Surrogate-model predictions

According to surrogate r²SCAN+rVV10, MoC(10-10) [P-6m2] with a MoO2(10-1) [P2_1/c] overlayer has a work of separation of 2 J/m².

At the surrogate r²SCAN+rVV10 level, Ru(0001) [P6_3/mmc] with an YGa2(10-11) [P6/mmm] overlayer shows a work of separation of 3.4 J/m².